Calculated results with some random noise added

Task: estimate the approximate HSE06 result for a complex of C replacing an O atom and a Hf atom occupying an In site in bixbyite In2O3.
Answer: neutral binding energy -0.5 eV

Task: estimate the approximate HSE06 result for a nearest-neighbor pair of a H_i interstitial and a V_S vacancy in zinc-blende ZnS.
Answer: binding energy (positive if they attract) (v_S(0) + H_i(-1) → v_S–H_i(-1)) 1.35 eV

Task: estimate the approximate HSE06 result for zinc replacing a silicon atom paired with interstitial cobalt in silicon.
Answer: defect-pair binding energy for Zn_Si(-1) + Co_i(+1) → Zn_Si–Co_i(0) 1.12 eV

Task: estimate the approximate HSE06 result for substitutional carbon on the sulfur sublattice next to substitutional tantalum on the molybdenum sublattice in 2H-MoS2 [P63/mmc].
Answer: complex binding energy, C_S(-1) + Ta_Mo(-1) → C_S–Ta_Mo(-2) -0.64 eV

Q: What does approximate HSE06 give for the first-neighbour pair formed by the V_O defect and a single Mg atom replacing Zn in crystalline InGaZnO4, with Ga and Zn ordered in rows?
A: The binding energy, neutral complex from neutral partners is -0.6 eV.

Q: What does approximate HSE06 give for sulfur at a nitrogen site paired with sulfur in place of one nitrogen atom in cubic BN?
A: The energy lowering upon pairing, S_N(+1) + S_N(+1) + 2 e⁻ → S_N–S_N(0) is 1.04 eV.

Task: estimate the approximate HSE06 result for Al in place of one Ga atom next to S on the N site in wurtzite GaN.
Answer: binding energy (positive if they attract) (Al_Ga(0) + S_N(+1) → Al_Ga–S_N(+1)) 0.27 eV

Q: What does approximate HSE06 give for Mg on Hf's site next to Y on Zr's site in HfZrO4 [Pc] (an ordered alloy) (remark: the host may rearrange around Mg_Hf–Y_Zr(0); the host may rearrange around Mg_Hf(0))?
A: The E_B (neutral) is 0.82 eV.

Task: estimate the approximate HSE06 result for the C_Si-H_i pair in 3C-SiC.
Answer: binding energy for all-neutral constituents 2.29 eV

Q: What does approximate HSE06 give for a Ta atom occupying a Hf site next to an Y_Hf substitution in monoclinic HfO2 [P21/c]?
A: The equilibrium binding energy at the conduction band's bottom is -0.34 eV.

Q: What does approximate HSE06 give for a vacancy of Cd next to interstitial H in zinc-blende CdTe?
A: The binding energy (positive if they attract) (between neutral defects) is 1.56 eV.

Q: What does approximate HSE06 give for a complex of a C_Al substitution and a La_Al substitution in corundum (Al2O3) (remark: C_Al–La_Al(+3) may not be converged; the host may rearrange around C_Al–La_Al(+3))?
A: The pair binding energy at total charge +3 is 0.21 eV.

Task: estimate the approximate HSE06 result for the first-neighbour pair formed by F occupying one O site and one F atom in place of a host O atom in HfSiO4 [I41/amd].
Answer: binding energy evaluated at mid-gap -0.17 eV

Task: estimate the approximate HSE06 result for N substituting for O as a nearest neighbour of N substituting for O in rhombohedral LaAlO3.
Answer: binding energy of the pair in charge state 0 1.33 eV

Q: What does approximate HSE06 give for B occupying one Al site directly beside a single N vacancy in wurtzite AlN (remark: B_Al–v_N can rearrange into a lower defect)?
A: The binding energy (positive if they attract) (B_Al(0) + v_N(0) → B_Al–v_N(0)) is 0.69 eV.

Task: estimate the approximate HSE06 result for C on O's site next to Sn on Ga's site in beta-Ga2O3 [C2/m] (remark: C_O–Sn_Ga(+5) may not be converged; C_O(+5) may not be converged).
Answer: binding energy (positive if they attract) (Fermi level at the host's own trapped hole's level) -1.52 eV

Task: estimate the approximate HSE06 result for a Cd_In substitution paired with substitutional Si on the In sublattice in zinc-blende InP [F-43m].
Answer: binding energy of the pair in charge state 0 0.41 eV

Task: estimate the approximate HSE06 result for Zn on Cu's site next to Zn on Cu's site in Cu2O [Pn-3m].
Answer: binding energy (attraction positive) for Zn_Cu(+1) + Zn_Cu(+1) → Zn_Cu–Zn_Cu(+2) -0.6 eV

Q: What does approximate HSE06 give for the Al_La-N_O pair in hexagonal La2O3?
A: The neutral binding energy is 0.31 eV.

Task: estimate the approximate HSE06 result for the Ga_Mg-N_O complex in MgO [Fm-3m].
Answer: binding energy (positive if they attract) (Ga_Mg(+1) + N_O(-1) → Ga_Mg–N_O(0)) 1.52 eV

Task: estimate the approximate HSE06 result for Ga on Si's site next to Sn on Si's site in low quartz (SiO2) (remark: some electrons of Ga_Si–Sn_Si(-2) may be the host's own).
Answer: binding energy of the pair in charge state -2 -0.63 eV

Q: What does approximate HSE06 give for a nearest-neighbor pair of a missing O atom and N at an O site in alpha-quartz GeO2 [P3121] (remark: N_O–v_O(-1) has rearranged away from the named sites)?
A: The binding energy (positive if they attract) (Fermi level at the conduction band's bottom) is 0.15 eV.